README: all listed values are machine-learned estimates of what the stated method would give and should not be cited as calculations or measurements. Some random noise has been added.

For a pair made of a Fe-on-Si substitution and a Zr-on-Si substitution (Fe_Si–Zr_Si) in zinc-blende SiGe (F-43m, #216, chemically ordered alloy), the complex binding energy (neutral pair from neutral constituents, > 0 is attractive) at the ML-HSE06 level of theory is 1.0 eV.
The entry for a vacancy decorated with one Ge on adjacent substitutional sites in Si-I with an extra Sc atom between lattice sites attached (remark: all defects neutral) records the ML-HSE06 incremental interstitial binding energy as 3.3 eV.
For a monovacancy with three Zn and one Se substituted in its first shell in silicon-I (remark: all defects neutral), the ML-HSE06 total binding energy is about 7.75 eV.
Checked the ML-HSE06 E_bind (neutral defects, > 0 is attractive) for the Hf(Si)-Li(Ge) complex in zinc-blende SiGe (ordered alloy) and got 3.0 eV.
With exchange and correlation described by ML-HSE06, the interstitial detachment energy (cost of moving the added interstitial far from the cluster, all species neutral) for the Zr interstitial attached to the dopant-decorated vacancy SeV in Ge is 2.82 eV.
For Mn on Si's site next to interstitial Al in diamond cubic Si (Fd-3m), the ML-HSE06 pairing energy (energy cost of separating the pair) for neutral pair from neutral constituents is 2.44 eV.
Method: ML-HSE06; property: interstitial detachment energy (cost of moving the added interstitial far from the cluster, all species neutral); structure: a dopant-vacancy complex of composition N3V in diamond cubic Si (Fd-3m) after capturing one Li atom in an interstitial position; value: 2.2 eV.
